Task: estimate the ML-r2SCAN result for Ti2VRh9 (space group P4/mmm).
Answer: free-carrier plasma frequency 5.24 eV

Task: estimate the ML-r2SCAN result for Gd<sub>2</sub>Mg<sub>2</sub>Fe<sub>15</sub> (space group R-3m, No. 166).
Answer: free-carrier plasma frequency 3.08 eV

Task: estimate the ML-r2SCAN result for Hf<sub>12</sub>Co<sub>6</sub>Cu (space group Im-3, No. 204).
Answer: free-carrier plasma frequency 1.94 eV

Task: estimate the ML-r2SCAN result for Zn<sub>6</sub>Ag<sub>2</sub>Ge<sub>3</sub>Au (space group Fm-3m, No. 225).
Answer: free-carrier plasma frequency 5.99 eV

Q: What does ML-r2SCAN give for Ga<sub>2</sub>Fe<sub>5</sub>Ge<sub>3</sub>Pt<sub>5</sub> (space group P1, No. 1)?
A: The free-carrier plasma frequency is 2.92 eV.

Task: estimate the ML-r2SCAN result for HfZr<sub>4</sub>Zn<sub>3</sub> (space group P4/mmm, No. 123).
Answer: free-carrier plasma frequency 2.69 eV

Task: estimate the ML-r2SCAN result for Ti3Mn2GaCo2 (space group P-62m).
Answer: free-carrier plasma frequency 2.73 eV

Task: estimate the ML-r2SCAN+rVV10 result for AlGeBi (space group I4<sub>1</sub>md, No. 109).
Answer: free-carrier plasma frequency 1.43 eV

Q: What does ML-r2SCAN give for Bi4Sb4PdAu2 (space group C2/m)?
A: The free-carrier plasma frequency is 4.82 eV.

Q: What does ML-r2SCAN give for W2MnNiIr2Al2 (space group P-4m2)?
A: The free-carrier plasma frequency is 3.03 eV.

Task: estimate the ML-r2SCAN result for SmTiGaNi<sub>5</sub> (space group P4/mmm, No. 123).
Answer: free-carrier plasma frequency 3.19 eV

Q: What does ML-r2SCAN give for Mn<sub>6</sub>SbP<sub>3</sub>Se<sub>2</sub> (space group P-3m1, No. 164)?
A: The free-carrier plasma frequency is 2.46 eV.

Task: estimate the ML-r2SCAN result for Ti<sub>2</sub>Fe<sub>3</sub>Co<sub>12</sub>Sn<sub>6</sub>Ir (space group I-4m2, No. 119).
Answer: free-carrier plasma frequency 3.27 eV

Q: What does ML-r2SCAN give for Ba<sub>2</sub>Pt<sub>4</sub>ZnGa<sub>3</sub> (space group I-4m2, No. 119)?
A: The free-carrier plasma frequency is 4.32 eV.

Q: What does ML-r2SCAN give for NbAl<sub>11</sub>Fe<sub>6</sub>W (space group I-4, No. 82)?
A: The free-carrier plasma frequency is 1.69 eV.

Task: estimate the ML-r2SCAN result for La<sub>3</sub>Mg<sub>2</sub>Si<sub>4</sub>Ni<sub>2</sub>Ag<sub>4</sub> (space group Immm, No. 71).
Answer: free-carrier plasma frequency 3.29 eV

Q: What does ML-r2SCAN+rVV10 give for Cu<sub>2</sub>HfRuS<sub>5</sub> (space group C2, No. 5)?
A: The free-carrier plasma frequency is 0.95 eV.

Task: estimate the ML-r2SCAN result for Ti6V18SnMo15Rh4 (space group Cmc21).
Answer: free-carrier plasma frequency 3.11 eV

Task: estimate the ML-r2SCAN result for Al<sub>2</sub>Fe<sub>6</sub>Hg<sub>2</sub>Pd<sub>3</sub>Au<sub>7</sub> (space group Immm, No. 71).
Answer: free-carrier plasma frequency 4.52 eV

Task: estimate the ML-r2SCAN, from the Fermi surface result for Lu3ScAl8 (space group R3m).
Answer: mean plasma frequency 4.00 eV

Task: estimate the ML-r2SCAN result for Hf8SiGe3B8Ru20 (space group P4/mbm).
Answer: free-carrier plasma frequency 2.61 eV

Q: What does ML-r2SCAN give for Mg<sub>2</sub>InAs (space group R-3m, No. 166)?
A: The free-carrier plasma frequency is 4.30 eV.

Task: estimate the ML-r2SCAN result for Co<sub>5</sub>RhGa<sub>6</sub> (space group Cmmm, No. 65).
Answer: free-carrier plasma frequency 4.12 eV

Q: What does ML-r2SCAN give for YScPdAu (space group Amm2, No. 38)?
A: The free-carrier plasma frequency is 3.83 eV.

Task: estimate the ML-r2SCAN result for Lu<sub>3</sub>Co<sub>4</sub>B<sub>3</sub>Ir<sub>3</sub>Ru<sub>3</sub> (space group Pnma, No. 62).
Answer: free-carrier plasma frequency 2.20 eV

Q: What does ML-r2SCAN give for ThAg35 (space group P-6m2)?
A: The free-carrier plasma frequency is 5.15 eV.

Q: What does ML-r2SCAN, from the Fermi surface give for Sr<sub>2</sub>Al<sub>14</sub>Pd<sub>9</sub> (space group C2/m, No. 12)?
A: The mean plasma frequency is 4.16 eV.

Q: What does ML-r2SCAN give for In<sub>2</sub>Pt<sub>4</sub>P<sub>3</sub> (space group P1, No. 1)?
A: The free-carrier plasma frequency is 2.57 eV.

Task: estimate the ML-r2SCAN result for Sc<sub>3</sub>Mn<sub>2</sub>Co<sub>7</sub> (space group R-3m, No. 166).
Answer: free-carrier plasma frequency 3.09 eV

Q: What does ML-r2SCAN+rVV10, from the Fermi surface give for Zr<sub>7</sub>Te<sub>6</sub> (space group Immm, No. 71)?
A: The mean plasma frequency is 2.19 eV.

Q: What does ML-r2SCAN give for Y<sub>2</sub>Si<sub>5</sub> (space group P4/mmm, No. 123)?
A: The free-carrier plasma frequency is 5.19 eV.

Q: What does ML-r2SCAN give for Hf<sub>3</sub>Al<sub>4</sub>Pd<sub>2</sub>Au<sub>3</sub> (space group P6/mmm, No. 191)?
A: The free-carrier plasma frequency is 3.11 eV.